Estimated by a model fitted to DFT

- NiSb(10-10)/CaPtF6(01-12) interface: ML-estimated r2SCAN+rVV10 (remark: this method failed a lab check: work of separation) work of separation 0.49 J/m²
- Tl(0001)/rhombohedral Al2O3(0001) interface: ML-estimated r2SCAN+rVV10 (remark: this method failed a lab check: work of separation) work of separation 0.83 J/m²
- TaRu(110)/cubic GeTe(100) interface: ML-estimated r2SCAN+rVV10 (remark: this method failed a lab check: work of separation) work of separation 2.51 J/m²
- ThCl4(001)/SrHfO3(010) interface: ML-estimated r2SCAN+rVV10 work of separation 0.93 J/m²
- FeRh(100)/Zr3Te(110) interface: ML-estimated r2SCAN+rVV10 work of separation 4.13 J/m²
- R-3m CaCN2(01-12) on P4/nmm SrTiN2(001): ML-estimated r2SCAN+rVV10 work of separation 0.57 J/m²
- AgLaOS(001)/SrHfO3(010) interface: ML-estimated r2SCAN+rVV10 work of separation 1.44 J/m²
- Pm-3m Sc3InN(110) on F-43m GaN(110): ML-estimated r2SCAN+rVV10 (remark: this method failed a lab check: work of separation) work of separation 2.69 J/m²
- InBi(001)/NiSb(10-10) interface: ML-estimated r2SCAN+rVV10 work of separation 0.95 J/m²
- P-6m2 MoP(10-11) on F-43m GaSb(110): ML-estimated r2SCAN+rVV10 (remark: this method failed a lab check: work of separation) work of separation 1.92 J/m²
- Pd7Se2(100)/VRh3(110) interface: ML-estimated r2SCAN+rVV10 work of separation 3.69 J/m²
- HgCdO2(010)/PbSe(100) interface: ML-estimated r2SCAN+rVV10 work of separation 0.79 J/m²
- CoSn2(101)/BaSnO3(100) interface: ML-estimated r2SCAN+rVV10 (remark: this method failed a lab check: work of separation) work of separation 1.2 J/m²
- Li(110)–GeO2(0001) (quartz type) interface: ML-estimated r2SCAN+rVV10 (remark: this method failed a lab check: a work of adhesion's change between two substrates) work of separation 2.35 J/m²
- P63/mcm Zr5Si3(10-10) on Pm-3m NbIr3(110): ML-estimated r2SCAN+rVV10 work of separation 5.77 J/m²
- Mo2GaC(10-12)/Bi2O3(010) interface: ML-estimated r2SCAN+rVV10 (remark: this method failed a lab check: work of separation) work of separation 1.45 J/m²
- Fddd Sc2Te3(001) on Fd-3m ZnGa2O4(110): ML-estimated r2SCAN+rVV10 work of separation 1.17 J/m²
- bcc W(110)/Th2N2Te(103) interface: ML-estimated r2SCAN+rVV10 (remark: this method failed a lab check: work of separation) work of separation 2.21 J/m²
- Fm-3m Pt(100) on I41/a BaWO4(001): ML-estimated r2SCAN+rVV10 (remark: this method failed a lab check: work of separation) work of separation 0.84 J/m²
- hexagonal NbN(10-10)/HfN(100) interface: ML-estimated r2SCAN+rVV10 work of separation 2.7 J/m²
- Fd-3m YIr2(100) on P63/mmc Os(10-11): ML-estimated r2SCAN+rVV10 work of separation 4.89 J/m²
- Ibam Ba2ZnBi2(011) on P42/mnm TiO2(110): ML-estimated r2SCAN+rVV10 work of separation 1.09 J/m²
- WC(10-10)/RbHoSe2(11-20) interface: ML-estimated r2SCAN+rVV10 (remark: this method failed a lab check: work of separation) work of separation 1.06 J/m²
- NiTe2(0001)/PtTe(0001) interface: ML-estimated r2SCAN+rVV10 work of separation 0.69 J/m²